Estimated by a model fitted to DFT

Task: estimate the estimated r²SCAN+rVV10 result for hexagonal Ti2AlN(0001) deposited on tetragonal TaRu(101).
Answer: separation work 4.92 J/m^2

Q: What does estimated r²SCAN+rVV10 give for tetragonal Cu2CdGeTe4(103) deposited on rhombohedral GeTe(11-20)?
A: The separation work is 0.41 J/m^2.

Task: estimate the estimated r²SCAN+rVV10 result for tetragonal Mo5Ge3(110) deposited on cubic MgCu2(111).
Answer: separation work 3.21 J/m^2

Task: estimate the estimated r²SCAN+rVV10 result for Os(0001) on CdF2(110) (fluorite structure) (remark: this method failed a lab check: a work of adhesion's change between two substrates).
Answer: ideal work of separation (W_sep) 1.28 J/m^2